Machine-learning estimates, not calculations

The C_Hf-Li_i associate in monoclinic HfO2 was studied in ML-predicted HSE06 (remark: shallow levels aren't counted), where its trap depth E_c − E_t (−1/+1) equals 1.81 eV.